Surrogate-model predictions

zinc-blende GaP in F-43m, Sc on Ga's site next to interstitial F by estimated DFT-HSE06 => binding energy (positive if they attract) (between neutral defects) 0.47 eV
alpha-SnO in P4/nmm, #129, N–F defect pair (N$_\text{i}$–F$_\text{O}$) by ML-DFT-HSE06 (remark: shallow levels aren't counted) => transition level above valence band (+2/0) 0.02 eV
β-Ga$_{2}$O$_{3}$ in C2/m, #12, Si–Na defect pair (SiGa–NaGa) by surrogate DFT-HSE06 => binding energy (positive if they attract) (Na_Ga(-1) + Si_Ga(+1) → Na_Ga–Si_Ga(0)) 0.74 eV
Ga1 N1, In–Hf defect pair (InGa–HfGa) by surrogate DFT-HSE06 => binding energy (positive if they attract) (Fermi level at mid-gap) 0.02 eV
HfZrO4 in Pc, Sc on Zr's site next to Se on O's site, an ordered alloy by estimated DFT-HSE06 => binding energy (positive if they attract) (Sc_Zr(-1) + Se_O(-2) → Sc_Zr–Se_O(-3)) 0.07 eV
C in Fd-3m, #227, migration of the Pd interstitial, diamond-cubic, +2 charge state by estimated DFT-r2SCAN => migration barrier 3.61 eV
MgO in Fm-3m, Sc on Mg's site next to interstitial Li by ML-DFT-HSE06 => binding energy (positive if they attract) (Sc_Mg(0) + Li_i(+1) → Sc_Mg–Li_i(+1)) 0.13 eV
monoclinic HfO$_{2}$ in P2$_{1}$/c, #14, B–Al defect pair (BHf–AlHf) by ML-predicted DFT-HSE06 (remark: shallow levels aren't counted) => transition level above valence band (0/-2) 1.51 eV